Surrogate-model predictions

At the estimated r²SCAN+rVV10 level, Pnma Cr3C2(001) on Fm-3m BaO(100) (remark: this method failed a lab check: work of separation) shows an ideal work of separation of 1.2 J m⁻².